Machine-learning estimates, not calculations

{"formula": "trigonal Ti6O(10-10) covered by B2 TbMg(111)", "xc": "ML-estimated r²SCAN+rVV10", "work of separation [J/m²]": 3}